Surrogate-model predictions for possibly hypothetical materials

[ML-r²SCAN with spin–orbit coupling] ordered Hf0.5Ti0.5AlBO5 in P-1, triclinic: spin-splitting strength α in the conduction band = 0.0000 eV Å
[ML-r²SCAN with spin–orbit coupling] In2SnSb2Te5O4 in C2/c: spin-splitting strength α in the conduction band = 0.0000 eV Å